Surrogate-model predictions (not first-principles results)

Q: What does ML-r2SCAN+rVV10 give for melt-quenched amorphous SiBNH (atomic ratio Si:B:N:H = 17:13:28:42, density 2.367 g/cm³) (remark: a learned potential made the glass)?
A: The formation energy relative to the pure elements is -0.5 eV atom⁻¹.

Task: estimate the ML-r2SCAN+rVV10 result for melt-quenched amorphous SiNH (atomic ratio Si:N:H = 59:17:24, density 1.855 g/cm³) (remark: a learned potential made the glass).
Answer: formation energy relative to the pure elements -0.1 eV atom⁻¹